# ML estimates

Calculations on Nd2ZrIn2F17 (P-1, #2) with ML-r²SCAN yield a cv at 298 K of 0.514 kJ/(kg K).
Calculations on BeAl2SiO6 (Cc, #9) with ML-r²SCAN yield a cv at 298 K of 0.796 kJ/(kg K).
Calculations on La3Ce3HfGeO14 (Cm, #8) with ML-r²SCAN yield a cv at 298 K of 0.342 kJ/(kg K).
With ML-r²SCAN, we obtain for RbVSbPtS9 (P-4m2, #115) a cv at 298 K of 0.390 kJ/(kg K).
Calculations on Y12H2C5 (P6_3/mmc, #194) with ML-r²SCAN yield a cv at 298 K of 0.364 kJ/(kg K).
Calculations on HfMnP (Pnma, #62) with ML-r²SCAN yield a cv at 298 K of 0.249 kJ/(kg K).
Calculations on YB5O8(OH)2 (C2) with ML-r²SCAN yield a cv at 298 K of 0.711 kJ/(kg K).
Calculations on Sn2MnO3 (Immm) with ML-r2SCAN+U yield a cv at 298 K of 0.386 kJ/(kg K).
With ML-r2SCAN+rVV10, we obtain for C9H18N4O2 (C2) a cv at 298 K of 1.32 kJ/(kg K).
Calculations on K2RbAl3S6 (R-3m, #166) with ML-r2SCAN+rVV10 yield a cv at 298 K of 0.607 kJ/(kg K).
Calculations on K2ReCl2F4 (P-1, #2) with ML-r2SCAN+U yield a cv at 298 K of 0.485 kJ/(kg K).
With ML-r2SCAN+rVV10, we obtain for RbSbS2 (Cc, #9) a cv at 298 K of 0.348 kJ/(kg K).